Read every value below as a machine-learned estimate of what the stated method would give, not as a calculation or measurement. Some random noise has been added.

The E_bind (neutral defects, positive means attraction) for the Ni_{Ge}–F_{i} center in zinc-blende Si0.5Ge0.5 (chemically ordered alloy), according to estimated HSE06, is 0.3 eV.
We report the estimated HSE06 E_bind (neutral pair from neutral constituents, isolated defects minus complex) for Cr at the Ge position adjacent to Sb at the Si position in zincblende SiGe (atomically ordered alloy) as 1.63 eV.
Our estimated HSE06 estimate of the Eb (neutral pair from neutral constituents, > 0 is attractive) for a pair made of a vacancy on the Ge sublattice and a W-for-Ge substitution in zinc-blende SiGe (atomically ordered alloy) is 1.9 eV.
In this work, the complex binding energy for neutral pair from neutral constituents (positive if bound) for the Zr_i–Sn_Ge center in zincblende Si0.5Ge0.5 (atomically ordered alloy) at the estimated HSE06 level is 0.4 eV.
Estimated HSE06 | one titanium atom in an interstitial position trapped by the vacancy-centred Al4V cluster in diamond-cubic germanium (Fd-3m, no. 227) (remark: all defects neutral) | stepwise interstitial binding energy | 2.81 eV
The table lists the estimated HSE06 binding energy (positive if they attract) (between neutral defects) for the sodium-zirconium pair (Na_Si–Zr_Si) in zinc-blende SiGe (an ordered alloy) as 2.2 eV.
In estimated HSE06, the binding energy E_b (neutral pair from neutral constituents, positive if bound) associated with the Ba-Se pair (Ba_{Ge}–Se_{Si}) in zinc blende SiGe (ordered arrangement of the alloy atoms) is about 2.7 eV.
Evaluating the sequential binding energy (energy with which the preformed neutral cluster holds one further neutral interstitial) for a single zinc interstitial held at a dopant-vacancy complex of composition CV in α-germanium with estimated HSE06 gives 4.66 eV.
Evaluating the association energy (neutral pair from neutral constituents, positive means attraction) for indium on the silicon site neighboring bismuth on the germanium site in zinc-blende Si<sub>0.5</sub>Ge<sub>0.5</sub> (F-43m, cubic, ordered alloy phase) with estimated HSE06 gives 1.6 eV.
Entry for Al on Si's site next to Zn on Si's site in diamond cubic Si (Fd-3m): estimated HSE06 binding energy Eb for neutral pair from neutral constituents (positive = bound) = 0.5 eV.
Estimated HSE06 predicts the interstitial-to-cluster binding energy for the defect in Si (elemental silicon) made by adding the zinc interstitial to a vacancy decorated with one Zn on adjacent substitutional sites (remark: all defects neutral) to be about 4.28 eV.
For a complex of one vacancy and one Ge on adjoining lattice sites in silicon (Si) with one zirconium atom in an interstitial position attached, estimated HSE06 gives the interstitial trapping energy (energy before capture minus energy after, neutral charge states throughout) as 3.48 eV.
The estimated HSE06 result for the vacancy-dopant cluster binding energy (amount by which the neutral cluster lies below all its isolated neutral parts) of the dopant-decorated vacancy MgZn2V in diamond-cubic Ge (Fd-3m) is 3.4 eV.
In this work, the pairing energy for neutral pair from neutral constituents (> 0 is attractive) for Se on the Si site paired with H on the Ge site in zinc-blende SiGe (atomically ordered alloy) at the estimated HSE06 level is 2.6 eV.
What does estimated HSE06 give for the binding energy (positive if they attract) (between neutral defects) of a substitutional Si impurity complexed with a substitutional Ga impurity in α-germanium? 0.2 eV.
For substitutional vanadium complexed with substitutional Ta in diamond-cubic germanium, the E_b (neutral defects, positive means attraction) expected from estimated HSE06 is about 1.4 eV.
When substitutional Sn on the Ge site complexed with an interstitial Cu atom in zinc-blende Si0.5Ge0.5 (long-range-ordered alloy) is treated with estimated HSE06, the binding energy of the complex (neutral pair from neutral constituents, > 0 is attractive) is 0.0 eV.
The value we adopt for the estimated HSE06 total association energy (energy released when the vacancy and all dopants come together, all species neutral) of the MgN3V complex in diamond cubic silicon (Fd3̄m) is 8.6 eV.
